# A fitted model's guesses for materials that may not exist (not simulated directly)

We ran ML-r²SCAN+rVV10 on HgF (space group P63/m) and found that its predicted least direct gap with spin-orbit coupling is 2.33 eV. When RbBiZn2F8 (space group #97) is calculated with ML-HSE06, the predicted least direct gap with spin-orbit coupling is 5.72 eV. When Fr2RaV2O6 (space group #166) is calculated with ML-HSE06, the predicted least direct gap with spin-orbit coupling is 3.08 eV. We ran ML-HSE06 on CsPb2LaSe4 (space group #10) and found that its predicted least direct gap with spin-orbit coupling is 1.72 eV. When ScAs3Se6 (space group #11) is calculated with ML-GW (G0W0 from r²SCAN), the predicted least direct gap with spin-orbit coupling is 1.05 eV. When Ag2CdSiSe3S (space group #8) is calculated with ML-GW (G0W0 from r²SCAN), the predicted least direct gap with spin-orbit coupling is 1.68 eV. We ran ML-HSE06 on Sb2H8AuClN4S2 (space group #15) and found that its predicted least direct gap with spin-orbit coupling is 3.24 eV. We ran ML-r²SCAN+rVV10 on Tl3ErSb2Te6 (space group #12) (remark: 4f levels left out) and found that its predicted least direct gap with spin-orbit coupling is 0.72 eV.